| compound | method | remark | result |
|---|---|---|---|
| monoclinic La2Si2O7(001) on top of cubic GaN(110) | ML-r²SCAN+rVV10 with HSE06 band edges | - | valence band offset E_v(La2Si2O7) − E_v(GaN) -1.55 eV |
| Fm-3m NaCl(100) on R-3m Ba3V2O8(0001) | ML-r²SCAN+rVV10 with HSE06 band edges | - | valence band offset E_v(NaCl) − E_v(Ba3V2O8) -0.40 eV |
| orthorhombic BiNbO4(010) on top of tetragonal InGaAs2(100) [zincblende (110)] | ML-r²SCAN+rVV10 with HSE06 band edges | - | valence band offset E_v(BiNbO4) − E_v(InGaAs2) -2.47 eV |
| tetragonal SnF4(001) on top of tetragonal GeO2(100) | ML-r²SCAN+rVV10 with HSE06 band edges | - | valence band offset E_v(SnF4) − E_v(GeO2) -2.09 eV |
| monoclinic BaTi2O5(10-1) on top of cubic K3OI(110) | ML-r²SCAN+rVV10 with HSE06 band edges | - | valence band offset E_v(BaTi2O5) − E_v(K3OI) -2.17 eV |
| Pnma SnSe(100) on R-3c Al2O3(0001), fit 2 | ML-r²SCAN+rVV10 with HSE06 band edges | - | valence band offset E_v(SnSe) − E_v(Al2O3) 2.84 eV |
| rhombohedral KDyS2(10-14) on top of cubic CeO2(110), coincidence cell 2 | ML-r²SCAN+rVV10 with HSE06 band edges | 4f levels left out | valence band offset E_v(KDyS2) − E_v(CeO2) 1.84 eV |
| orthorhombic SrV2O6(101) on top of cubic Ge(110) | ML-r²SCAN+rVV10 with HSE06 band edges | - | valence band offset E_v(SrV2O6) − E_v(Ge) -3.80 eV |
| cubic Mg2Ge(111) on top of orthorhombic Sb2S3(100) | ML-r²SCAN+rVV10 with HSE06 band edges | - | valence band offset E_v(Mg2Ge) − E_v(Sb2S3) 1.51 eV |
| rhombohedral TlErS2(0001) on top of tetragonal LaCuOS(101) | ML-r²SCAN+rVV10 with HSE06 band edges | 4f levels left out | valence band offset E_v(TlErS2) − E_v(LaCuOS) 0.22 eV |
| I-42d AgGaS2(101) on Pnma GeSe(100) | ML-r²SCAN+rVV10 with HSE06 band edges | - | valence band offset E_v(AgGaS2) − E_v(GeSe) -0.88 eV |
| Fd-3m Ge(111) on Pnma CaSc2O4(100) | ML-r²SCAN+rVV10 with HSE06 band edges | - | valence band offset E_v(Ge) − E_v(CaSc2O4) 2.90 eV |
| trigonal Mg4Ta2O9(0001) on top of tetragonal ZnGa2S4(100) | ML-r²SCAN+rVV10 with HSE06 band edges | - | valence band offset E_v(Mg4Ta2O9) − E_v(ZnGa2S4) 1.83 eV |
| orthorhombic LaFeO3(100) on top of cubic Ge(100) | ML-r²SCAN+rVV10 with HSE06 band edges | - | valence band offset E_v(LaFeO3) − E_v(Ge) -2.83 eV |
| F-43m InSb(110) on F-43m BN(100) | ML-r²SCAN+rVV10 with HSE06 band edges | - | valence band offset E_v(InSb) − E_v(BN) 1.93 eV |
| trigonal Ge2Sb2Te5(0001) on top of CoPO4(10-10) (P3_121) | ML-r²SCAN+rVV10 with HSE06 band edges | - | valence band offset E_v(Ge2Sb2Te5) − E_v(CoPO4) 2.85 eV |
| cubic PtAs2(110) on top of cubic SrTiO3(110), coincidence cell 2 | ML-r²SCAN+rVV10 with HSE06 band edges | - | valence band offset E_v(PtAs2) − E_v(SrTiO3) 2.50 eV |
| P63/mmc WSe2(0001) on R-3 TiNb3O6(11-20) | ML-r²SCAN+rVV10 with HSE06 band edges | - | valence band offset E_v(WSe2) − E_v(TiNb3O6) 0.23 eV |
| Ima2 Ba2In2O5(100) on P4/nmm LaSF(001) | ML-r²SCAN+rVV10 with HSE06 band edges | - | valence band offset E_v(Ba2In2O5) − E_v(LaSF) 0.98 eV |
| orthorhombic Ag2SO4(001) on top of orthorhombic Si2CN4(100) | ML-r²SCAN+rVV10 with HSE06 band edges | - | valence band offset E_v(Ag2SO4) − E_v(Si2CN4) 0.09 eV |
| cubic LiCl(100) on top of cubic PbTe(100) | ML-r²SCAN+rVV10 with HSE06 band edges | - | valence band offset E_v(LiCl) − E_v(PbTe) -3.29 eV |
| cubic AlP(100) on top of rhombohedral B6O(10-11) | ML-r²SCAN+rVV10 with HSE06 band edges | - | valence band offset E_v(AlP) − E_v(B6O) -0.12 eV |
| orthorhombic Sn2S3(101) on top of TiPdGe(110) (F-43m) | ML-r²SCAN+rVV10 with HSE06 band edges | - | valence band offset E_v(Sn2S3) − E_v(TiPdGe) -0.24 eV |
| monoclinic Ta2O5(100) on top of tetragonal Cu2CdGeTe4(110) | ML-r²SCAN+rVV10 with HSE06 band edges | - | valence band offset E_v(Ta2O5) − E_v(Cu2CdGeTe4) -3.65 eV |
| rhombohedral RbDyO2(10-14) on top of cubic ZnCr2O4(110) | ML-r²SCAN+rVV10 with HSE06 band edges | 4f levels left out | valence band offset E_v(RbDyO2) − E_v(ZnCr2O4) -0.03 eV |
| orthorhombic SrCO3(001) on top of tetragonal SnO2(101), coincidence cell 2 | ML-r²SCAN+rVV10 with HSE06 band edges | - | valence band offset E_v(SrCO3) − E_v(SnO2) 0.10 eV |
| orthorhombic Si2N2O(110) on top of trigonal Tm2O2S(0001), coincidence cell 2 | ML-r²SCAN+rVV10 with HSE06 band edges | 4f levels left out | valence band offset E_v(Si2N2O) − E_v(Tm2O2S) -0.30 eV |
| trigonal GaPO4(0001) on top of trigonal SrMg2Sb2(0001) | ML-r²SCAN+rVV10 with HSE06 band edges | - | valence band offset E_v(GaPO4) − E_v(SrMg2Sb2) -4.51 eV |
| tetragonal MgF2(110) on top of tetragonal Ga2AsP(100) [zincblende (110)] | ML-r²SCAN+rVV10 with HSE06 band edges | - | valence band offset E_v(MgF2) − E_v(Ga2AsP) -6.36 eV |
| tetragonal Sr2ZnN2(001) on top of tetragonal MgF2(101) | ML-r²SCAN+rVV10 with HSE06 band edges | - | valence band offset E_v(Sr2ZnN2) − E_v(MgF2) 6.92 eV |
| rhombohedral Bi2Te2Se(0001) on top of tetragonal CuInSe2(101) | ML-r²SCAN+rVV10 with HSE06 band edges | - | valence band offset E_v(Bi2Te2Se) − E_v(CuInSe2) -0.02 eV |
| R3c BiFeO3(11-20) on Fm-3m SrO(100) | ML-r²SCAN+rVV10 with HSE06 band edges | - | valence band offset E_v(BiFeO3) − E_v(SrO) -0.05 eV |